formula & space group & case & theory & remark & result \\
\hline
junction between β-AlIn$_{0.5}$Ga$_{0.5}$O$_3$ and β-(Al$_{0.25}$Ga$_{0.75}$)$_2$O$_3$ on a (001) β-Al$_{1.5}$In$_{0.5}$O$_3$ substrate & - & - & an ML model of a dielectric-dependent hybrid + SOC & this method failed a lab check & electron barrier from β-AlIn$_{0.5}$Ga$_{0.5}$O$_3$ into β-Al$_{0.5}$Ga$_{1.5}$O$_3$ 0.25 eV \\
In$_3$AsS$_2$ & Pmma, #51 & calculated at 300 K & ML-r2SCAN+rVV10 & - & isotopically pure lattice thermal conductivity 4.0 W/m·K \\
non-crystalline aluminum hafnium silicon oxynitride (Hf/(Al+Hf+Si) = 0.37, Si/(Al+Hf+Si) = 0.22, N/(N+O) = 0.21) & - & - & ML-r2SCAN meta-GGA & a learned potential made the glass & static dielectric constant 12.2 \\
GaAs0.75P0.25/ZnSe on GaAs(001) & - & - & ML-HSE06 + SOC & this method failed a lab check & electron barrier from GaAs$_{0.75}$P$_{0.25}$ into ZnSe -0.03 eV \\
Sc2AlN3 & Cmc21 & Al and Sc on each other's sites, charge: 0 & ML-r2SCAN meta-GGA & - & antisite pair formation energy (nearby sites) 0.25 eV \\
junction between Zn$_{0.5}$Cd$_{0.5}$S$_{0.1875}$Se$_{0.5625}$Te$_{0.25}$ and InP on a (001) InP substrate & - & - & ML-HSE06 + SOC & this method failed a lab check & hole barrier from Zn$_{0.5}$Cd$_{0.5}$S$_{0.1875}$Se$_{0.5625}$Te$_{0.25}$ into InP -0.03 eV \\
junction between Ba$_{0.5}$Pb$_{0.5}$TiO$_3$ and BiAlO$_3$ on a (001) NaSbO$_3$ substrate & - & - & an ML model of a dielectric-dependent hybrid + SOC & this method failed a lab check & electron barrier from Ba$_{0.5}$Pb$_{0.5}$TiO$_3$ into BiAlO$_3$ 0.03 eV \\
Sc$_2$YN & P6$_3$/mmc, #194 & - & ML-r2SCAN meta-GGA & - & predicted band gap 0.00 eV \\
non-crystalline scandium silicon oxynitride (Si/(Sc+Si) = 0.48, N/(N+O) = 0.2) & - & - & an ML model of a learned potential & - & mass per unit volume 3.20 g cm⁻³ \\
Ba2ZnSbAs & P21/m & (210) surface & ML-r2SCAN+rVV10 & - & ionization potential 3.61 eV \\
IrRhTi$_2$Sb$_2$ & Pm, #6 & temperature: 300 & ML-r2SCAN+rVV10 & - & r2SCAN-BTE orientationally averaged lattice thermal conductivity at 300 K in the isotopically pure limit 14.6 W/m·K \\
Ba2InO3F & P4/nmm & Sn on In's site, in the growth that favours it most & ML-r2SCAN with HSE06 band edges & further charges may be stable & ΔH$_f$ (E$_F$ = E$_{VBM}$ + E$_g$/2) -0.13 eV \\
BaAs$_3$ & P2$_1$/c, #14 & (111) surface plane & ML-r2SCAN+rVV10 & - & ionization potential 3.72 eV \\
C$_8$H$_{14}$MgN$_4$O$_8$ & P2$_1$/c, #14 & - & ML-r2SCAN+rVV10 & - & hole effective mass m$_h$* 9.6 mₑ \\
strontium diselenite & Pc, #7 & - & ML-r2SCAN+U & - & predicted band gap 3.84 eV \\
P$\bar{3}$m1 Ge$_2$Sb$_2$Te$_5$(0001)/Ibam Ba$_2$ZnAs$_2$(010) heterostructure & - & - & ML-r2SCAN+rVV10 with HSE06 band edges & - & hole barrier from Ge$_2$Sb$_2$Te$_5$ into Ba$_2$ZnAs$_2$ -0.18 eV \\